Properties predicted by machine learning for real and hypothetical materials.

With ML-HSE06+SOC, we obtain for ZnMgS (Zn content 93.75%)/HgZnS (Hg content 12.5%) grown on GaP0.9375Sb0.0625(110) (remark: this method failed a lab check) a hole barrier from the first layer into the second of -0.16 eV.

With ML-HSE06+SOC, we obtain for GaSb/InAs0.4375P0.5625 on GaSb(110) (remark: this method failed a lab check) a hole barrier from the first layer into the second of 0.73 eV.